Re2GaCuSi2 (#51) by ML-HSE → predicted E_g^dir 1.01 eV